Estimates, from a fitted model

# ML-estimated Debye temperature [K]; ML-estimated volume modulus [GPa]; ML-estimated average volume per atom [Å³]; ML-estimated melting temperature [K]
aluminum nickel germanide Al2Ni5Ge 400 169 11.90 1419
Ge0.57Sn0.43Te (R3m) 173 32.6 29.4 793
Mo5P0.64B2.36 499 288 12.05 2448
Sr2FeZn2As2O2 257 67 17.46 1529
Ta2GeC 351 243 13.87 2419
CsMgF3 324 44.4 16.58 1124
iron molybdenum nitride Fe6Mo6N 443 272 12.70 1707
BaSi3Rh 349 85 19.31 1514